{"formula": "tetragonal SrV4GePd6Pt5", "sg": "I4/mcm", "xc": "ML-r2SCAN", "heat of formation [eV per atom]": -0.5}
{"formula": "InAs0.75Sb0.25/Al0.5Ga0.5As0.25Sb0.75 on InAs(001)", "xc": "ML-HSE06 + SOC", "remark": "this method failed a lab check", "ΔE_c (second layer relative to the first layer) [eV]": 1.1}